formula; space group; method; remark; result
tetragonal BaTi4N6; I-4; ML-r²SCAN; -; r2SCAN high-frequency relative permittivity 7.99
Ba2La6TcSb3F28; P3m1; ML-HSE; -; predicted energy band gap 2.52 eV
aluminum phosphide–Al0.0625Ga0.9375As0.375P0.625 heterointerface, pseudomorphic on GaAs(001); -; ML-HSE06 with spin–orbit coupling; this method failed a lab check; hole barrier from AlP into Al0.0625Ga0.9375As0.375P0.625 -0.70 eV
Ta7Ga13Ni7Ir2Rh8; F-43m; ML-r²SCAN; -; B0 207 GPa